Compound; Space group; System; Functional; Work function [eV]
Lu2Cu2Sn; P4/mbm; (111) surface; ML-r²SCAN; 3.66